Values estimated by a neural network for possibly hypothetical materials (not simulated directly).

ML-r2SCAN+rVV10 run on amorphous SnZrOx (Sn:Zr = 86:14) (remark: a learned potential made the glass) finished: mean coordination of the cations = 5.99
ML-r2SCAN+rVV10 run on AgPSe4 in C2/c finished: predicted logarithmic volume derivative of the minimum direct bandgap = 1.15 eV